These calculated values have been blurred a little, so none is exact

monoclinic HfO2 (P21/c), F_O-Sr_Hf complex by approximate HSE06 (remark: the host may rearrange around F_O–Sr_Hf(+2); a lower state of F_O–Sr_Hf(+2) may be missing; the host may rearrange around F_O–Sr_Hf(+1)) -> E_C − ε(+2/+1) 5.82 eV